Neither calculated nor measured, every value below is a machine-learned model's estimate of what the named method would find. Some random noise has been added.

The estimated hybrid DFT (HSE06) binding energy for neutral defects (energy released on pairing) for a defect pair of an interstitial tantalum atom and a substitutional phosphorus impurity in germanium (Ge) is 0.95 eV.
With estimated hybrid DFT (HSE06), the attachment energy (one extra neutral interstitial joining a neutral cluster, positive if bound) for the defect in diamond cubic Si made by adding the scandium interstitial to a single Sn4V defect is 1.15 eV.
Density functional theory with estimated DFT (r2SCAN) puts the solute segregation energy (energy with the dopant at its preferred interface site less that with it in the semiconductor) for Cd on Ge(001) with sulfur on a host lattice site at the interface (remark: an idealized interface) at -2.3 eV.
For interstitial zirconium at the buried interface of Ta2B-covered Si(111) (remark: an idealized interface), we find the estimated DFT (r2SCAN) segregation energy (minimum dopant energy over interface sites minus its energy within the semiconductor) to be -3.4 eV.
When Zr on Ge's site next to interstitial Ta in diamond-cubic Ge (Fd-3m) is treated with estimated hybrid DFT (HSE06), the binding energy (positive if they attract) (between neutral defects) is 2.0 eV.
The relaxed work of separation (cost per unit area of detaching the film, with the impurity on the more favourable face) that estimated DFT (r2SCAN) assigns to the Ni(001)/MgO(001) interface after the addition of 6.3 zirconium atoms per square nanometre (remark: not checked against measurements) is about 1.0 J m-2.
Property: segregation energy (minimum dopant energy over interface sites minus its energy within the semiconductor); system: gallium at a site normally held by Ge at the junction of Y5Ge3 and Ge(111) (remark: an idealized interface); estimated DFT (r2SCAN) value: -0.6 eV.
This section concerns the (Ta_{Ge}–H_{Ge}) defect complex in zinc blende GeSi (alloy in an ordered configuration), whose E_b (> 0 is attractive) for neutral pair from neutral constituents in estimated hybrid DFT (HSE06) is 2.3 eV.
For a system consisting of interstitial scandium at the boundary between Si(110) and a film of TaNi2Ga (relaxed from COD 1522471) (remark: an idealized interface), the estimated DFT (r2SCAN) bulk-to-interface transfer energy (dopant energy at the best interface site minus that in the semiconductor) is about -2.5 eV.
Here the segregation energy for aluminum on a host lattice site where ScGe (CrB type) meets Si(001) (remark: an idealized interface) is given by estimated DFT (r2SCAN) as about -1.7 eV.
For scandium at an interstitial site where amorphous TiO2 meets Ge(001) (remark: an idealized interface; a learned potential made the glass), estimated DFT (r2SCAN) gives the solute segregation energy (energy with the dopant at its preferred interface site less that with it in the semiconductor) as about -6.2 eV.
For the work of separation after relaxation of the Bi(0001)/MoN-terminated MoN(11-20) junction incorporating 3.6 atoms/nm² of chlorine (remark: this method has passed no lab check, and failed one on pairs that react), estimated r2SCAN+rVV10 yields 0.4 J m-2.
Result for a defect pair of an interstitial Na atom and a substitutional Te impurity at the Sb site in GaSb, estimated hybrid DFT (HSE06) level, binding energy (positive if they attract) (between neutral defects): -0.2 eV.
Modelling In on B's site next to interstitial Mn in h-BN (P63/mmc) with estimated hybrid DFT (HSE06), one finds that the E_b for neutral pair from neutral constituents (energy cost of separating the pair) is 1.5 eV.
